crystal; symmetry; case; theory; remark; result
monoclinic InSr2SiP; P2_1/m; V_In defect, in the growth that favours it most; ML-r2SCAN+rVV10 with HSE06 band edges; further charges may be stable; defect formation energy at mid-gap 1.26 eV
Nb2O5; Pmmn; Hf on Nb's site, in the growth that favours it most; ML-r2SCAN+rVV10 with HSE06 band edges; further charges may be stable; defect formation energy at mid-gap 0.38 eV
cubic strontium titanate; Pm-3m; F_i defect; an ML model of the study of a defect (r2SCAN, against HSE06's band edges); further charges may be stable; ΔE_f of the defect at midgap under optimal growth conditions for its formation 2.70 eV
monoclinic S3Ga3Te4Se2; C2; V_Ga defect, in the growth that favours it most; ML-r2SCAN+rVV10 with HSE06 band edges; further charges may be stable; defect formation energy at mid-gap 1.29 eV